Machine-learning estimates, not calculations

At the ML-predicted r2SCAN+rVV10 level, trigonal CaI$_{2}$ (0001) on orthorhombic La$_{2}$TiO$_{5}$ (001) shows a work per unit area to separate the interface into two free surfaces of 0.25 J/m². At the ML-predicted r2SCAN+rVV10 level, tetragonal MnGa (001) on hexagonal CdS (10$\bar{1}$0) (remark: this method failed a lab check: work of separation) shows a work per unit area to separate the interface into two free surfaces of 1.51 J/m². At the ML-predicted r2SCAN+rVV10 level, cubic CaO (100) on rhombohedral KPrTe$_{2}$ (0001) shows a work per unit area to separate the interface into two free surfaces of 0.26 J/m². According to ML-predicted r2SCAN+rVV10, tetragonal YB$_{4}$ (001) on tetragonal WSi$_{2}$ (001) has a work per unit area to separate the interface into two free surfaces of 3.27 J/m². According to ML-predicted r2SCAN+rVV10, Pm-3m MgAg(110) on P6422 TaSi2(10-11) has a work per unit area to separate the interface into two free surfaces of 2.2 J/m². At the ML-predicted r2SCAN+rVV10 level, Immm Nb3B4(001) on Pmn21 Cu3PSe4(110) (remark: this method failed a lab check: work of separation) shows a work per unit area to separate the interface into two free surfaces of 2.65 J/m². According to ML-predicted r2SCAN+rVV10, tetragonal TaO$_{2}$ (101) on trigonal HfSe$_{2}$ (0001) (remark: this method failed a lab check: work of separation) has a work per unit area to separate the interface into two free surfaces of 0.62 J/m². According to ML-predicted r2SCAN+rVV10, cubic KMgF$_{3}$ (110) on tetragonal ZnGeP$_{2}$ (101) has a work per unit area to separate the interface into two free surfaces of 0.54 J/m². At the ML-predicted r2SCAN+rVV10 level, a hexagonal Ru(0001)/cubic K2PtCl6(111) junction (remark: this method failed a lab check: work of separation) shows a work per unit area to separate the interface into two free surfaces of 0.93 J/m². According to ML-predicted r2SCAN+rVV10, tetragonal CuGaSe$_{2}$ (110) on perovskite GdGaO$_{3}$ (100) has a work per unit area to separate the interface into two free surfaces of 1.22 J/m². At the ML-predicted r2SCAN+rVV10 level, cubic TiN (100) on cubic PtSn$_{2}$ (110) shows a work per unit area to separate the interface into two free surfaces of 1.03 J/m². At the ML-predicted r2SCAN+rVV10 level, the BeO (11$\bar{2}$0)/Ce (001) interface (remark: this method failed a lab check: a work of adhesion's change between two substrates) shows a reversible work per unit area to separate the interface into two free surfaces of 1.27 J/m².